Surrogate-model predictions

a TiAl(101)/OsAs₂(010) junction was studied in ML-predicted r²SCAN+rVV10 (remark: this method failed a lab check: work of separation), where its ideal work of separation equals 2.9 J m-2.
a LaRu₂(111)/Cr₃C₂(001) junction was studied in ML-predicted r²SCAN+rVV10, where its ideal work of separation equals 3 J m-2.
Within ML-predicted r²SCAN+rVV10, P63/mmc Pm(0001) on C2/m Ni3Sn4(100) is found to have an ideal work of separation of 3.2 J m-2.
Ca(001)/Mg-terminated MgB₂(0001) was studied in ML-predicted r²SCAN+rVV10 (remark: this method has passed no lab check, and failed one on pairs that react), where its ideal work of separation equals 1.2 J m-2.
Within ML-predicted r²SCAN+rVV10, a ZrSi(010)/NbGa₃(112) junction is found to have an ideal work of separation of 3.1 J m-2.
Within ML-predicted r²SCAN+rVV10, a TaP(001)/PbS(100) junction (remark: this method failed a lab check: work of separation) is found to have an ideal work of separation of 3.1 J m-2.
a Zr₃Ge(100)/Th(100) junction was studied in ML-predicted r²SCAN+rVV10, where its ideal work of separation equals 2.6 J m-2.
I4/mmm Sr2TiO4(110) on F-43m LiZnP(110) was studied in ML-predicted r²SCAN+rVV10, where its ideal work of separation equals 0.8 J m-2.